formula, symmetry, method, result
In2CdSiP4, "I-4, no. 82", ML-r²SCAN+rVV10, predicted direct gap Eg^dir 1.57 eV
RuSc2N, "R3m, no. 160", ML-r2SCAN meta-GGA, reflectance (λ = 633 nm) 56.2 %
SnCo2Ho2, "Immm, no. 71", ML-r2SCAN meta-GGA, smallest intraband plasma frequency 1.97 eV
Al2CdSe2S2, "P2/m, no. 10", ML-r2SCAN meta-GGA, TD 249 K
Mg2ZnWN4, Pmn21, ML-r²SCAN+rVV10, predicted direct gap Eg^dir 3.67 eV
WMo3Te4Se4, P3m1, ML-r²SCAN+rVV10, Debye sound velocity vD 2.28 km/s
Y2AgGeSi2, Fmmm, ML-r2SCAN meta-GGA, second-order elastic constant C11 177 GPa
AlNi3Y2P4, "P-4m2, no. 115", ML-r2SCAN meta-GGA, average volume per atom 15.0 Å³/atom